* CaMnP2O8 (space group #12): ML-r2SCAN+U hole mass 2.88 m_e
* α-GaF3, (01-12) face, from the bulk band edges: ML-HSE ionization potential 12.06 eV